Surrogate-model predictions

α-Al(111) on cubic Cs2SnCl6(100) / surrogate r²SCAN+rVV10 (remark: this method failed a lab check: work of separation) / work of separation 0.2 J/m²
NiAs-type RhTe(10-11) on trigonal TiSe2(0001) / surrogate r²SCAN+rVV10 / work of separation 0.76 J/m²
I4/mcm Ta5Si3(101) on P-3m1 BaMg2Bi2(0001) / surrogate r²SCAN+rVV10 (remark: this method failed a lab check: work of separation) / work of separation 1.86 J/m²
orthorhombic CaCl2(110) on rhombohedral RbHoS2(10-14) / surrogate r²SCAN+rVV10 / work of separation 0.64 J/m²
orthorhombic InS(100) on tetragonal SmSF(001) / surrogate r²SCAN+rVV10 / work of separation 0.36 J/m²
Pmn21 Cu2ZnSiS4(110) on Pnma BiCuS2(001) / surrogate r²SCAN+rVV10 / work of separation 0.4 J/m²
Fm-3m KCl(100) on Ia-3 Sc2O3(100) / surrogate r²SCAN+rVV10 / work of separation 0.85 J/m²
hexagonal Co(0001) on tetragonal BaTe3(100) / surrogate r²SCAN+rVV10 (remark: this method failed a lab check: work of separation) / work of separation 1.8 J/m²